Q: What does ML-r2SCAN give for the (110) surface of SnO2 in I4/m?
A: The ionization energy is 7.8 eV.

Task: estimate the ML-r2SCANh result for La3SnO6 in R3, #146.
Answer: static dielectric constant 22

Task: estimate the ML-r2SCAN+rVV10 with HSE06 band edges result for Fddd TiSi2(010) on P-3m1 HfS2(0001) (remark: this method failed a lab check).
Answer: electron barrier 0.3 eV

Q: What does ML-HSE06 give for amorphous Ga13As10S77 (remark: a learned potential made the glass)?
A: The estimated gap without tail states is 2.4 eV.

Task: estimate the ML-HSE06 result for a sulfur-on-aluminum antisite (S_Al) in HgAl2S4 in Pnma, #62 (remark: further charges may be stable).
Answer: transition level above valence band (0/-1) 1.5 eV

Q: What does ML-r2SCAN give for a film of YB12 on 4H-SiC(000-1)?
A: The interface energy is 1.6 J/m².

Q: What does ML-PBEsol give for Cr3NbS8 in Cm, #8?
A: The phonon-limited resistivity at 300 K is 164 μΩ cm.

Task: estimate the ML-r2SCAN result for Fe3Mn4N in P-6m2, #187.
Answer: estimated band gap 0.0 eV